Estimated by a model fitted to DFT

- wurtzite GaN (P63mc), Cl_N-Fe_i pair: ML-estimated HSE06 (remark: shallow levels aren't counted) transition level for +2/0 relative to the VBM 2.95 eV
- quartz-type GeO2, Mg on Ge's site next to Si on Ge's site: ML-HSE06 (remark: shallow levels aren't counted) thermodynamic charge transition level (+1/0) from the valence band 0.85 eV
- sinoite (Si2N2O), B_Si substitution paired with Ta substituting for Si: surrogate HSE06 (remark: shallow levels aren't counted) (0/-1) level measured from the valence band maximum 5.01 eV
- diamond cubic Si, nearest-neighbor pair of a Cu interstitial and a Te_Si substitution: ML-HSE06 (remark: shallow levels aren't counted) ε(+3/+2) above the valence band maximum 0.15 eV
- α-quartz SiO2, vacant Si site with substitutional B on the Si site as its nearest neighbour: estimated HSE06 (remark: shallow levels aren't counted) transition level above valence band (-3/-4) 6.03 eV
- ZrSiO4 (I41/amd), nearest-neighbor pair of a Nb atom occupying a Si site and substitutional N on the O sublattice: ML-HSE06 (remark: shallow levels aren't counted) +5/+2 level relative to the VBM 0.82 eV
- bixbyite Sc2O3, N_O-P_O pair: ML-estimated HSE06 (remark: shallow levels aren't counted) (+2/0) level measured from the valence band maximum 3.04 eV
- zinc-blende SiGe, Ag_Si-C_Si complex, an ordered alloy: ML-estimated HSE06 (remark: shallow levels aren't counted) ε(0/-1) above the valence band maximum 0.4 eV
- wurtzite AlN, B at an Al site next to Sr substituting for Al: estimated HSE06 (remark: shallow levels aren't counted) +2/+1 charge-state transition energy above the VBM 0.08 eV
- bulk hexagonal BN, extra, interstitial Fe atom beside In at a B site: surrogate HSE06 (remark: shallow levels aren't counted) 0/-1 level, VBM-referenced 4.48 eV
- α-Al2O3 (R-3c), Hf on Al's site next to interstitial vanadium (V, which isn't a vacancy): surrogate HSE06 hybrid DFT (remark: shallow levels aren't counted) (2+/3+) charge transition level above the VBM 3.4 eV
- 4H-SiC (P63mc), first-neighbour pair formed by I substituting for Si and one Ni atom in place of a host C atom: surrogate HSE06 (remark: shallow levels aren't counted) E(0/-1) − E_VBM 2.37 eV